Surrogate-model predictions

ML-predicted r²SCAN+rVV10 run on monoclinic NbSb₂(101̄) deposited on ε-GaSe(0001) (remark: this method failed a lab check: work of separation) finished: ideal work of separation (W_sep) = 0.26 J m-2
ML-predicted r²SCAN+rVV10 run on F-43m SiC(110) on P213 FeSi(110) finished: ideal work of separation (W_sep) = 4.16 J m-2
ML-predicted r²SCAN+rVV10 run on cubic CoGa(110) deposited on orthorhombic CoGe₂(110) finished: ideal work of separation (W_sep) = 2.73 J m-2
ML-predicted r²SCAN+rVV10 run on α-W(110) deposited on tetragonal MoB(001) finished: ideal work of separation (W_sep) = 6.01 J m-2
ML-predicted r²SCAN+rVV10 run on cubic ZrC(100) deposited on pyrite-type PdAs₂(100) finished: ideal work of separation (W_sep) = 1.46 J m-2
ML-predicted r²SCAN+rVV10 run on Cmcm VB(111) on P63/mmc V2AlC(0001) finished: ideal work of separation (W_sep) = 5.81 J m-2
ML-predicted r²SCAN+rVV10 run on orthorhombic Ru₅Si₃(010) deposited on orthorhombic GdScO₃(100) (remark: this method failed a lab check: work of separation) finished: ideal work of separation (W_sep) = 2.25 J m-2
ML-predicted r²SCAN+rVV10 run on rock-salt ThGe(100) deposited on tetragonal CdSiAs₂(101) (remark: this method failed a lab check: work of separation) finished: ideal work of separation (W_sep) = 1.03 J m-2
ML-predicted r²SCAN+rVV10 run on tetragonal AlGaAs₂(112) [zincblende (110)] deposited on orthorhombic CaZrO₃(100) finished: ideal work of separation (W_sep) = 1.65 J m-2
ML-predicted r²SCAN+rVV10 run on cubic TiW(110) [bcc (110)] deposited on cubic Ir₃Ge₇(110) finished: ideal work of separation (W_sep) = 3.9 J m-2
ML-predicted r²SCAN+rVV10 run on cubic ZrRh₃(110) deposited on orthorhombic Sr₃As₄(010) (remark: this method failed a lab check: work of separation) finished: ideal work of separation (W_sep) = 2.65 J m-2
ML-predicted r²SCAN+rVV10 run on cubic Fe(110) deposited on orthorhombic BaZnOS(011) (remark: this method failed a lab check: work of separation) finished: ideal work of separation (W_sep) = 1.42 J m-2
ML-predicted r²SCAN+rVV10 run on cubic V₃Sn(100) deposited on hexagonal Ru₇B₃(101̄0) finished: ideal work of separation (W_sep) = 5.31 J m-2
ML-predicted r²SCAN+rVV10 run on cubic Laves phase HfMo₂(110) deposited on rhombohedral Y₂C(101̄4) finished: ideal work of separation (W_sep) = 2.9 J m-2
ML-predicted r²SCAN+rVV10 run on Ba(110)–BeO(112̄0) (wurtzite structure) interface (remark: this method failed a lab check: a work of adhesion's change between two substrates) finished: separation work = 0.53 J m-2
ML-predicted r²SCAN+rVV10 run on orthorhombic YSi(001) deposited on orthorhombic Sr₃As₄(010) (remark: this method failed a lab check: work of separation) finished: ideal work of separation (W_sep) = 1.03 J m-2